Estimates for ideal, clean interfaces

ML-predicted r2SCAN+rVV10 predicts that hexagonal Sc5Ge3(0001)/tetragonal MnGa(001) has a work of separation of 2.84 J/m².
ML-predicted r2SCAN+rVV10 gives Al(001) on V-ended V3Si(111) (A15 structure) (remark: this method has passed no lab check, and failed one on pairs that react) a work of separation of 3.59 J/m².